At the ML-r²SCAN+rVV10 level, a film of cubic CoGa(110) on cubic CaF2(111) (remark: this method failed a lab check) shows a work per unit area to separate the interface into two free surfaces of 0.39 J/m2.
According to ML-r²SCAN+rVV10, a film of orthorhombic perovskite SrRuO3(010) on tetragonal NaMgAs(001) (remark: this method failed a lab check) has a work per unit area to separate the interface into two free surfaces of 1.80 J/m2.
At the ML-r²SCAN+rVV10 level, a film of hexagonal LaGa2(10-12) on L12 ScRh3(110) (remark: this method failed a lab check) shows a work per unit area to separate the interface into two free surfaces of 3.99 J/m2.
At the ML-r²SCAN+rVV10 level, a film of rhombohedral Cs2O(0001) on α-SnWO4(010) (remark: this method failed a lab check) shows a work per unit area to separate the interface into two free surfaces of 0.44 J/m2.
At the ML-r²SCAN+rVV10 level, a film of cubic KCl(100) on β′-NbRu(101) (remark: this method failed a lab check) shows a work per unit area to separate the interface into two free surfaces of 0.72 J/m2.
According to ML-r²SCAN+rVV10, Pm-3m HfIr3(111) on P212121 BaGeO3(001) (remark: this method failed a lab check) has a work per unit area to separate the interface into two free surfaces of 1.22 J/m2.
According to ML-r²SCAN+rVV10, F-43m GaAs(100) on P63/mmc Mg(0001) (remark: this method failed a lab check) has a work per unit area to separate the interface into two free surfaces of 1.43 J/m2.
At the ML-r²SCAN+rVV10 level, a film of MAX-phase V2GaC(0001) on trigonal GaPO4(10-10), lattice match 3 (remark: this method failed a lab check) shows a work per unit area to separate the interface into two free surfaces of 1.84 J/m2.
At the ML-r²SCAN+rVV10 level, a film of cubic LaTe(100) on monoclinic LaNbO4(110), lattice match 3 (remark: this method failed a lab check) shows a work per unit area to separate the interface into two free surfaces of 0.75 J/m2.
At the ML-r²SCAN+rVV10 level, a film of cubic CsAu(110) on orthorhombic BaNb2O6(021) (remark: this method failed a lab check) shows a work per unit area to separate the interface into two free surfaces of 0.66 J/m2.
According to ML-r²SCAN+rVV10, Cmc21 MoP2(021) on F-43m AlSb(110) (remark: this method failed a lab check) has a work per unit area to separate the interface into two free surfaces of 1.16 J/m2.
At the ML-r²SCAN+rVV10 level, a film of cubic TaC(100) on cubic Ca3BiN(110) (remark: this method failed a lab check) shows a work per unit area to separate the interface into two free surfaces of 0.75 J/m2.
According to ML-r²SCAN+rVV10, a film of sulvanite-type Cu3TaTe4(110) on pyrochlore Gd2Sn2O7(110) (remark: this method failed a lab check) has a work per unit area to separate the interface into two free surfaces of 0.65 J/m2.
At the ML-r²SCAN+rVV10 level, a film of B2 YAg(100) on orthorhombic FeSe2(010) (remark: this method failed a lab check) shows a work per unit area to separate the interface into two free surfaces of 3.15 J/m2.
According to ML-r²SCAN+rVV10, a film of tetragonal TiAl3(001) on rhombohedral Ca2Pt3O8(0001) (remark: this method failed a lab check) has a work per unit area to separate the interface into two free surfaces of 5.02 J/m2.
At the ML-r²SCAN+rVV10 level, a film of tetragonal TiAl3(001) on tetragonal XeF2(101) (remark: this method failed a lab check) shows a work per unit area to separate the interface into two free surfaces of 4.69 J/m2.